Estimates for ideal, clean interfaces

Within ML-predicted r2SCAN+rVV10, calcium(001) on hafnium silicate (101) (zircon structure) (remark: this method failed a lab check: a work of adhesion's change between two substrates) is found to have an ideal work of separation (W_sep) of 1.62 J m⁻².
Within ML-predicted r2SCAN+rVV10, P4_2/nmc hafnium oxide (100) grown on R-3m boron suboxide (01-12) is found to have a separation work of 2.74 J m⁻².
C2/m Pt3Si(10-1) grown on Cmcm Hf3AlN(001) was studied in ML-predicted r2SCAN+rVV10, where its separation work equals 4.35 J m⁻².
Within ML-predicted r2SCAN+rVV10, Pnma cobalt monoboride (210) grown on I4_1/a SrZnF4(001) (remark: this method failed a lab check: work of separation) is found to have a separation work of 0.73 J m⁻².
P4_12_12 Ti5Si4(101) grown on Pnma titanium monoboride (001) was studied in ML-predicted r2SCAN+rVV10, where its separation work equals 4.23 J m⁻².
Within ML-predicted r2SCAN+rVV10, Cmc2_1 Rb2Se3(010) grown on Fm-3m barium magnesium tungstate (100) is found to have a separation work of 0.79 J m⁻².
Within ML-predicted r2SCAN+rVV10, I-4 trinickel phosphide (110) grown on Fm-3m tin telluride (100) (remark: this method failed a lab check: work of separation) is found to have a separation work of 1.41 J m⁻².
Within ML-predicted r2SCAN+rVV10, P6_3/mmc nickel antimonide (0001) grown on Im-3m niobium(100) is found to have a separation work of 4.62 J m⁻².
I4/mmm titanium trialuminide (001) grown on Pm-3m scandium trialuminide (100) was studied in ML-predicted r2SCAN+rVV10, where its separation work equals 3.3 J m⁻².
I4/mcm ditantalum boride (101) grown on Pnma Ir3Si4(100) was studied in ML-predicted r2SCAN+rVV10, where its separation work equals 5.07 J m⁻².
Pt3Sn(111) on lanthanum gallate (120) (orthorhombic perovskite structure) was studied in ML-predicted r2SCAN+rVV10 (remark: this method failed a lab check: a work of adhesion's change between two substrates), where its ideal work of separation (W_sep) equals 1.31 J m⁻².
titanium aluminide (101) on Mo-ended strontium molybdate(IV) (001) (cubic perovskite structure) was studied in ML-predicted r2SCAN+rVV10 (remark: this method has passed no lab check, and failed one on pairs that react), where its ideal work of separation (W_sep) equals 3.07 J m⁻².